Estimated by a model fitted to DFT

With ML-HSE06, we obtain for the 1NN complex of one Sn atom in place of a host C atom with an interstitial O atom in 4H-SiC in P63mc (remark: shallow levels aren't counted) a position of the 0/-2 level above the VBM of 2.45 eV.
Calculations on Li at an interstitial site and the F_i defect side by side in cubic Y2O3 with ML-HSE06 (remark: shallow levels aren't counted) yield a (+1/0) level measured from the valence band maximum of 0.94 eV.
Calculations on Cl in place of one O atom next to an extra, interstitial Cl atom in rock-salt MgO with ML-HSE06 (remark: shallow levels aren't counted) yield a location of ε(+1/0) above the valence band edge of 3.7 eV.
With surrogate HSE06, we obtain for substitutional Mg on the Zn site and the Se-on-O substitution side by side in crystalline InGaZnO4, with Ga and Zn ordered in rows (remark: shallow levels aren't counted) a transition level above valence band (+4/+2) of 0.23 eV.
Calculations on Ga on Mo's site next to a vacancy of Mo in bulk 2H-MoS2 with ML-predicted HSE06 (remark: shallow levels aren't counted) yield a transition level above valence band (-1/-2) of 0.58 eV.
With ML-HSE06, we obtain for the C_Cu-Ge_Cu pair in cuprite Cu2O (remark: shallow levels aren't counted) a transition level for +2/+1 relative to the VBM of 0.6 eV.
With ML-HSE06, we obtain for Y substituting for Zr paired with Be occupying one Si site at nearest-neighbour distance in zircon, ZrSiO4 (remark: shallow levels aren't counted) a transition level above valence band (0/-1) of 1.03 eV.
With ML-HSE06, we obtain for the Ga_i-H_i complex in wurtzite GaN (remark: shallow levels aren't counted) a location of ε(+4/+2) above the valence band edge of 0.91 eV.